These calculated values have been blurred a little, so none is exact.

For reference, the approximate HSE06 hybrid DFT E<sub>c</sub> − ε(+3/+1) for P on N's site next to interstitial Ga in wurtzite GaN (P63mc) is about 1.39 eV.
Going by approximate r2SCAN+rVV10 with HSE06 band edges, the hole injection barrier for Fm-3m Ag(110) on Fddd RuAl2(001) (remark: this method failed a lab check: a barrier's change between two metals on one substrate) should be about -0.5 eV.
The substitutional dopant energy in the sixth silicon atomic layer from the interface, referenced to the primary interface site for Ge on (001) Si with Ga substitution for either Ge or Si at the interface (sheet concentration of 1.69×10¹⁴ atoms/cm²), according to approximate r2SCAN meta-GGA, is 0.49 eV.
For the mean segregation energy ΔE<sub>seg</sub> per point defect for a Σ17(530) boundary in molybdenum missing both its loosely packed atom and its tightly packed atom, the approximate r2SCAN meta-GGA value is -1.70 eV.
Here the valence-band edge of HfS<sub>2</sub> above that of InSe for P-3m1 HfS2(0001) on P-6m2 InSe(0001) is given by approximate r2SCAN+rVV10 with HSE06 band edges as -0.2 eV.
Entry for the As dopant occupying Si site 3 in plane 1 of an amorphous Ti<sub>0.50</sub>Si<sub>0.50</sub> contact to Si (6 Ti and 2 Si nearest neighbors, sample 11): approximate HSE06 + SOC segregation energy with respect to a bulk site = about -0.94 eV.
Method: approximate HSE06 + SOC; property: valence-band edge of In<sub>0.6875</sub>Ga<sub>0.3125</sub>P above that of AlAs<sub>0.6875</sub>Sb<sub>0.3125</sub>; structure: In0.6875Ga0.3125P/AlAs0.6875Sb0.3125 on AlAs0.6875Sb0.3125(001); value: -0.4 eV.
The lowest obtained energy ΔE<sub>min</sub> at 4.16 Å defect spacing and charge -1, measured from the closest-pair configuration obtained with approximate r2SCAN meta-GGA for the Ti<sub>Hf</sub>–N<sub>O</sub> complex in ferroelectric orthorhombic HfO<sub>2</sub> is 0.0 eV.
Next is I-42d SiO2(101) on P-3m1 Ba5Nb4O15(0001), where approximate r2SCAN+rVV10 with HSE06 band edges puts the valence-band edge of SiO<sub>2</sub> above that of Ba<sub>5</sub>Nb<sub>4</sub>O<sub>15</sub> at -6.8 eV.
